Surrogate-model predictions

* hafnon, HfSiO4, Mn_Hf-Nb_Si complex: ML-estimated HSE06 (remark: shallow levels aren't counted) E_C − ε(-2/-3) 0.94 eV
* wurtzite ZnO, C on O's site next to In on Zn's site: ML-HSE06 (remark: shallow levels aren't counted) CBM-referenced depth of ε(+1/0) 1.25 eV
* bixbyite In2O3, B_In-N_O complex: ML-estimated HSE06 (remark: shallow levels aren't counted) depth of the +3/+2 level below the CBM 1.03 eV
* quartz (SiO2) (P3221), C on O's site next to interstitial Li: ML-predicted HSE06 (remark: shallow levels aren't counted) +2/+1 thermodynamic level below the CBM 6.52 eV